MoRh2Si3 [Pmc2_1] was studied in ML-r2SCAN, where its Drude plasma frequency equals 3.2 eV.

Within ML-HSE06, the (12-1) surface of La2Si2O7 [P21/m] (from the bulk band edges) is found to have an IP of 7.7 eV.

Within ML-r2SCAN with HSE06 band edges, the point defect In_Al in Al8As7Sb [F-43m] (remark: further charges may be stable) is found to have a (0/+) charge transition level above the VBM of 0.0 eV.

Within ML-r2SCAN+rVV10, orthorhombic Ag3AsS4(110)/cubic CaS(100) (remark: this method failed a lab check) is found to have a W_sep of 0.5 J/m².

AcO4V [P2_1/c] was studied in ML-r2SCAN, where its r2SCAN high-frequency relative permittivity equals 4.0.

Within ML-HSE06, B14Cl2Li10O25 [F23] is found to have a predicted band gap of 8.3 eV.

Within ML-r2SCAN, AlIn2F6 [P-1] is found to have a bulk modulus B of 37 GPa.

Al3Ni4Zr [P2] was studied in ML-r2SCAN, where its formation energy per atom equals -0.6 eV per atom.

CrZn10 [Fd-3m] was studied in ML-r2SCAN, where its bulk modulus B equals 90 GPa.

Within ML-DD-RSH-CAM, the point defect H_i in CrNbO7Y [R-3] (remark: further charges may be stable) is found to have a (−/0) charge transition level above the VBM of 4.3 eV.

CdCu2Sc(110) [Fm-3m] was studied in ML-RPBE, where its hydrogen adsorption energy calculated with the RPBE functional equals -0.5 eV.

CaCoGe3 [Cmmm] was studied in ML-r2SCAN, where its Drude plasma frequency equals 3.4 eV.

Within ML-r2SCAN, amorphous Si64Y33Sr3 oxide (remark: a learned potential made the glass) is found to have a per-atom formation energy of -3.2 eV per atom.

Within ML-r2SCAN, crystalline Ru3W on amorphous Al2O3 (remark: a learned potential made the glass; this method failed a lab check) is found to have an effective metal work function of 4.6 eV.

Within ML-r2SCAN, C8Cd2Lu6Ti4V [Pm] is found to have an intrinsic resistivity at 300 K of 44 μΩ·cm.

SiO2/HfO2 (amorphous, oxide dipole layer with Eu/Ho = 75/25) was studied in ML-r2SCAN (remark: a learned potential made the glass; this method failed a lab check; the HfO2 is largely crystalline), where its threshold voltage shift equals -0.40 V.

Within ML-r2SCAN, Cr2Ge3O12 [C2/c] (remark: without LO-TO splitting) is found to have a highest Γ-point phonon frequency of 976 1/cm.

Within ML-r2SCAN, PdPb2 on InGaP2(001) is found to have an areal energy density of the interface of 0.6 J/m².

Within ML-r2SCAN+rVV10, the TaN(100)/antimonene monolayer contact is found to have an energy per unit area to separate the interface into unrelaxed slabs of 2.3 J/m².

The point defect Cu_Be in BeCN2 [I-42d] was studied in ML-r2SCAN with HSE06 band edges (remark: further charges may be stable), where its (−/0) charge transition level above the VBM equals 2.4 eV.

Within ML-r2SCAN+rVV10 with HSE06 band edges, the interface between NiAl(110) and zinc blende-structured SiC(110) is found to have an n-type barrier height of 0.6 eV.

Within ML-r2SCAN, F in Rh at 450 K is found to have a free energy of solute segregation to grain boundaries of -1.4 eV.

The (110) surface of Pd8AgGa2 [C2/m] was studied in ML-r2SCAN, where its γ_surf equals 1.5 J/m².

LaLuO3/Ba0.5Pb0.5TiO3 on NdScO3(001) was studied in an ML model of a dielectric-dependent hybrid with spin–orbit coupling (remark: this method failed a lab check), where its valence band lineup (LaLuO3 measured from Ba0.5Pb0.5TiO3) equals -0.4 eV.